Approximate values from a learned model for materials that may not exist

When the (0 0 1) face of vanadium oxide V2O5 in #15 is calculated with ML-DFT (r2SCAN), the surface energy is 0.43 J/m2.